Every entry in this file is a machine-learned estimate of what the listed functional would return, not a calculated or measured result. Some random noise has been added.

In the surrogate HSE description of C on N's site next to Sc on Si's site in beta-Si3N4 (P63/m), the binding energy (positive if they attract) (between neutral defects) is about 0.3 eV.
System: the C-on-Si substitution at the boundary between Si(111) and a film of VGe2 (remark: an idealized interface); functional: surrogate r²SCAN; segregation energy (best interface site versus semiconductor bulk, negative values favour pile-up): -1.3 eV.
Based on surrogate r²SCAN, the dopant segregation energy (positive if the dopant prefers the semiconductor interior to every interface site) for substitutional N on the Si site at the boundary between Si(111) and a film of Ti3Pt5 (remark: an idealized interface) is estimated at about -1.4 eV.
According to surrogate HSE, the binding energy (positive if they attract) (between neutral defects) for the Sc-N pair (Sc_{Ga}–N_{i}) in CuAu-I ordered In0.5Ga0.5As (P-4m2, ordered alloy structure) equals about 1.6 eV.
Within the surrogate r²SCAN+rVV10 approximation, the relaxed work of separation for Y(0001) deposited over 12.0 atoms of Cl per square nanometre on tetragonal zirconia-structured ZrO2(001) (remark: this method failed a lab check: a work of adhesion's change between two substrates) takes the value 1.5 J/m².
What does surrogate r²SCAN give for the minimum segregation energy (interface minus semiconductor interior, at the most favourable site) of one C atom in place of a host Si atom at the plane of contact between TiN and Si(110) (remark: an idealized interface)? -1.0 eV.
Evaluating the complex binding energy (> 0 is attractive) for neutral pair from neutral constituents for a Sc interstitial complexed with a Se-on-O substitution in θ-aluminum oxide (#12) with surrogate HSE gives about 0.0 eV.
